Surrogate-model predictions

[ML-HSE06] 4H-SiC, N_C substitutional defect and a single Zn atom replacing C on neighbouring sites: binding energy (positive if they attract) (Fermi level at mid-gap) = 1.1 eV
[ML-HSE06] 2H-WS2, complex of Se substituting for S and Zn in place of one W atom: E_B (neutral) = 0.19 eV
[ML-estimated HSE06] zircon, ZrSiO4, one Zn atom in place of a host Zr atom and Na substituting for Zr side by side: binding energy (positive if they attract) (Na_Zr(-1) + Zn_Zr(-1) → Na_Zr–Zn_Zr(-2)) = 0.62 eV
[estimated HSE06] wurtzite AlN in P63mc, first-neighbour pair formed by N at an interstitial site and a single Cr interstitial: neutral binding energy = 3.2 eV
[surrogate HSE06] bulk 2H-WSe2, Mo on W's site next to Mo on W's site: binding energy of the complex formed via Mo_W(0) + Mo_W(0) → Mo_W–Mo_W(0) = -0.16 eV
[ML-estimated HSE06] monoclinic ZrO2 in P21/c, Si_Zr substitution beside substitutional Ba on the Zr sublattice: binding energy of the pair in charge state 0 = 1.8 eV
[ML-predicted HSE06] zinc-blende GaAs, Zn_Ga-Mn_i pair: binding energy (positive if they attract) (Zn_Ga(-1) + Mn_i(+2) → Zn_Ga–Mn_i(+1)) = 0.87 eV
[estimated HSE06] wurtzite GaN in P63mc, nearest-neighbor pair of zirconium at a gallium site and beryllium in place of one gallium atom: neutral complex dissociation energy = 3.39 eV